| Crystal | Symmetry | Case | Functional | Remark | Result |
|---|---|---|---|---|---|
| Cu2MgO3 | Cmmm | Zn on Mg's site | ML-r2SCAN with HSE06 band edges | further charges may be stable | charge-state transition level (0/-) referenced to the VBM 2.74 eV |
| Na3K2Mn3Ti4O12 | C2/m | - | ML-r2SCAN+U | - | electronic dielectric constant 4.67 |
| cubic TiW(100) [bcc (100)] on a cubic RbF(100) substrate | - | - | ML-r2SCAN+rVV10 with HSE06 band edges | this method failed a lab check | Schottky barrier Φn 0.60 eV |
| Te0.37Si0.35Nb0.28O2.14 glass | - | - | ML-r2SCAN with HSE06's shift | a learned potential made the glass; this method failed a lab check | estimated Tauc band gap 3.90 eV |
| Cu(110) contact to monolayer PdS2 | - | - | ML-r2SCAN+rVV10 | - | work of separation without relaxation 1.32 J/m^2 |
| phosphorus oxynitride (PON) | P21/c, monoclinic | - | ML-HSE06 | - | static dielectric constant 5.27 |
| a-ZrO2 with a crystalline W3YN4 overlayer | - | - | ML-r2SCAN | a learned potential made the glass; this method failed a lab check | WF_eff 3.80 eV |
| P4/mmm TiAl(101) on Fm-3m RbH(100) | - | - | ML-r2SCAN+rVV10 | this method failed a lab check | ideal work of separation 0.70 J/m^2 |
| (112)-oriented Ca4As2Te surface | I-42d, tetragonal | - | ML-r2SCAN+rVV10 | - | specific surface energy 0.84 J/m^2 |
| (100)-oriented Sc2OS2 surface | P21/c, monoclinic | from the bulk band edges | ML-HSE06 | - | ionisation energy 6.04 eV |
| LiCeBiS4 | Imma, orthorhombic | - | ML-r2SCAN+rVV10 | - | G 19.5 GPa |
| (100)-oriented CaMnOS surface | Cmc21, orthorhombic | - | ML-r2SCAN | - | ionisation energy 4.42 eV |
| (110)-oriented Zr2Pd3Cu surface | P4mm, tetragonal | - | ML-r2SCAN | - | specific surface energy 1.65 J/m^2 |
| Ga0.64Hf0.21Ta0.15O1.755 glass | - | - | ML-r2SCAN+rVV10 | a learned potential made the glass | volumetric mass density 6.67 g/cm³ |
| cesium hexafluoroosmate(V) (CsOsF6) | R-3m, rhombohedral | - | ML-r2SCAN+rVV10 | - | formation energy -2.45 eV/atom |
| body-centered cubic molybdenum | - | dilute Ru solute | ML-r2SCAN | - | enthalpy of solution from the pure element 0.60 eV |
| In3BO6 | Pnma, orthorhombic | temperature: 300 K | ML-r2SCAN+U | - | κ_lat without phonon-isotope scattering 6.5 W/m-K |
| Y4Ni3MnO12 | P-1, triclinic | - | ML-r2SCAN+U | - | formation energy -2.69 eV/atom |
| (010)-oriented Cu2CdTiS4 surface | Pc, monoclinic | - | ML-r2SCAN | - | ionisation energy 5.54 eV |
| (221)-oriented GeMo2N4 surface | Pnnm, orthorhombic | - | ML-r2SCAN | - | workfunction 4.89 eV |
| Y2B3C | Pmm2, orthorhombic | - | ML-r2SCAN | - | estimated electronic band gap 0.00 eV |
| K3SrNi2F9 | P-3m1, trigonal | - | ML-r2SCAN+U | - | formation energy -2.99 eV/atom |
| glassy Ti0.61La0.25Nb0.14 | - | - | ML-r2SCAN | a learned potential made the glass | formation energy per atom (E_form) 0.23 eV/atom |
| MgZn2Se3 | Imm2 | Se vacancy | ML-HSE06 | further charges may be stable | charge-state transition level (0/-) referenced to the VBM 2.66 eV |